Estimates from a network trained on simulations for real and hypothetical materials (not first-principles results)

Calculations on Ti₃GaC₂ MAX phase with ML-r2SCAN yield a mean linear thermal expansion at 300 K of 7.0 ppm/K.